Approximate values: calculated results with some random noise added.

The table lists the approximate PBE0 E_b for (Ca_{La}–Ca_{La})^0 formed from Ca_{La}^0 + Ca_{La}^0 (positive = bound) for the Ca_{La}–Ca_{La} pair in rhombohedral perovskite LaAlO3 as 0.2 eV.
Turning to Ge on La's site next to interstitial O in hexagonal La2O3 (P-3m1) (remark: the host may rearrange around Ge_La–O_i(-3)), the approximate PBE0 (-1/-3) thermodynamic transition level above the valence band edge amounts to about 4.20 eV.
Property: E_b for (N_{As}–v_{Ga})^-2 formed from N_{As}^0 + v_{Ga}^-2 (positive = bound); system: the N_{As}–v_{Ga} pair in zinc-blende GaAs (F-43m) (remark: v_Ga can rearrange into a lower defect); approximate HSE06 hybrid DFT value: 0.44 eV.
For Sb migration by the interstitial mechanism in HfZrO4 (Pc, ordered ferroelectric, charge -1) (remark: In r2SCAN a form with the displaced host atom further from the guest, or the host further rearranged, lies up to 0.4 eV below the lowest compact form), we find the approximate r2SCAN meta-GGA E_m along [0 0 1] to be 0.87 eV.
[approximate PBE0] The (+2/+1) thermodynamic transition level above the valence band edge for Zr on Sc's site next to a vacancy of O in cubic Sc2O3 (Ia-3) is about 3.7 eV.
If approximate HSE06 hybrid DFT is used for the F_{O}–v_{Al} pair in theta-Al2O3, the resulting (-1/-2) thermodynamic transition level below the conduction band edge is 4.71 eV.
At the approximate r2SCAN meta-GGA level, the upper limit on E_mig for 3D diffusion for F migration by the interstitial mechanism in Ru (P63/mmc, hcp) is 1.3 eV.
The approximate r²SCAN+rVV10 with HSE06 band edges result for the conduction band lineup (RbTbS2 measured from SrCaGe) of a rhombohedral RbTbS2(0001)/orthorhombic SrCaGe(001) stack (remark: 4f levels left out) is -0.48 eV.
In this work, the metastable (0/-1) thermodynamic transition level above the valence band edge for Al on Ga's site next to a vacancy of Zn in InGaZnO4 (P2/m, an ordered alloy) (remark: the host may rearrange around Al_Ga–v_Zn(0); Al_Ga–v_Zn can rearrange into a lower defect) at the approximate r2SCAN meta-GGA level is 0.2 eV.
With the approximate HSE06 hybrid DFT functional, the migration barrier for 3D diffusion for N migration by the vacancy mechanism in GaAs (F-43m, zinc-blende, on As's site, paired with a vacancy of As, charge -1) (remark: The lowest form's or the saddle's largest moves, in the smaller cell and then in HSE06, add up to over 0.8 Å, so HSE06's value is less sure) works out to 2.4 eV.
As for diffusion of the Co_{Rh}-v_{Rh} complex in Rh (Fm-3m, fcc), the E_a for diffusion with approximate r2SCAN meta-GGA comes out at about 3.77 eV.
At the approximate r²SCAN with HSE06 band edges level, the Schottky barrier to the conduction band for AuPb2 on AlGaSb2(110) (remark: this method failed its lab check) is about 0.6 eV.
When a substitutional N impurity (Ge or Si site) at the Si0.75Ge0.25-on-Si(001) interface (sheet concentration of 1.69×10¹⁴ atoms/cm²) (remark: another sort of site lies lower; the alloy is an ordered stand-in; a nearly equal site gives another shift) is treated with approximate HSE06 hybrid DFT, the segregation energy from bulk Si0.75Ge0.25 is -0.01 eV.
For reference, the approximate r²SCAN (VASP, relaxed, k points: 4, spin orbit: False) electron SBH shift for the Sb impurity occupying Si site 4 in the amorphous Ti0.50Si0.50 contact film on Si (sample 3, neighbouring atoms: 7 Ti and 3 Si) is about 0.00 eV.
Result for diffusion of the Fe_{Y}-v_{Y} complex in YOF (R-3m, rhombohedral, triply negative, unpaired electrons: 5), approximate HSE06 hybrid DFT level, highest transition-state energy among solute hops: 2.02 eV.
Entry for the Mo3Nb–amorphous HfO2 interface (remark: a learned potential made the glass): approximate r2SCAN meta-GGA unrelaxed W_sep = about 3.1 J/m^2.
Approximate HSE06 hybrid DFT | diffusion of interstitial vanadium in ZrO2 (P2_1/c, monoclinic, net charge +5) | E_m along [1 0 1] | 2.68 eV
